| Crystal | Space group | System | Theory | Remark | Result |
|---|---|---|---|---|---|
| Y5Ge3 on Cd2SeTe(001) | - | - | ML-r2SCAN | - | interfacial energy -1.30 J m⁻² |
| BeZnSi | I4/mmm, No. 139 | (213)-oriented surface | ML-RPBE | - | workfunction 4.24 eV |
| AlAs/Al0.1875In0.8125As heterostructure, pseudomorphic on InP(001) | - | - | ML-HSE06 + SOC | this method failed a lab check | conduction band offset E_c(In0.8125Al0.1875As) − E_c(AlAs) -0.52 eV |
| Sm3N2SBr | Pnma, No. 62 | (201)-oriented surface | ML-r2SCAN+D4 | - | γ_surf 0.81 J m⁻² |